Estimated by a model fitted to DFT

Q: What does ML-r2SCAN+rVV10 give for cubic Pt (100) on top of tetragonal TiGa₃ (112)?
A: The work of separation is 4.48 J/m².

Q: What does ML-r2SCAN+rVV10 give for cubic NdPt₂ (110) on top of cubic ZrRh₃ (100)?
A: The work of separation is 3.81 J/m².

Task: estimate the ML-r2SCAN+rVV10 result for hexagonal YSi₂ (112̄0) on top of tetragonal Hf₅Te₄ (110).
Answer: work of separation 1.21 J/m²

Task: estimate the ML-r2SCAN+rVV10 result for hexagonal NbN (101̄2) on top of orthorhombic Ta₃S₂ (010).
Answer: work of separation 2 J/m²

Q: What does ML-r2SCAN+rVV10 give for Im-3m Fe(100) on Pm-3m BaSnO3(110) (remark: this method failed a lab check: work of separation)?
A: The work of separation is 2.19 J/m².

Q: What does ML-r2SCAN+rVV10 give for cubic Mg₃NF₃ (100) on top of cubic TaRuSb (110)?
A: The work of separation is 1.12 J/m².

Task: estimate the ML-r2SCAN+rVV10 result for tetragonal Ba₃TiS₅ (001) on top of cubic Ca₄Al₆O₁₃ (100).
Answer: work of separation 1.26 J/m²

Task: estimate the ML-r2SCAN+rVV10 result for hexagonal NbAu₂ (101̄0) on top of rhombohedral RbTbS₂ (101̄4) (remark: this method failed a lab check: work of separation).
Answer: work of separation 1.99 J/m²

Task: estimate the ML-r2SCAN+rVV10 result for P-6m2 WN(10-12) on F-43m BP(100) (remark: this method failed a lab check: work of separation).
Answer: work of separation 3.98 J/m²

Q: What does ML-r2SCAN+rVV10 give for Fm-3m Pd(100) on Fm-3m Co2MnSi(111)?
A: The work of separation is 4.36 J/m².

Task: estimate the ML-r2SCAN+rVV10 result for TiN (001) deposited on V-terminated VB₂ (0001) (remark: this method has passed no lab check, and failed one on pairs that react).
Answer: work of separation 3.18 J/m²

Q: What does ML-r2SCAN+rVV10 give for Ta (110) deposited on Sc-terminated ScB₂ (0001) (remark: this method has passed no lab check, and failed one on pairs that react)?
A: The work of separation is 3.59 J/m².